# Approximate values from a learned model (not simulated directly)

C2Co15Ge3Rh9Zr5 (No. 156), (11-20) surface plane by ML-RPBE -> Ead of N using RPBE -1.12 eV
CaGe (calcium germanide) (No. 63), (021) surface plane by ML-DFT (r2SCAN) -> adsorption energy of NH2 calculated with the r²SCAN functional -1.02 eV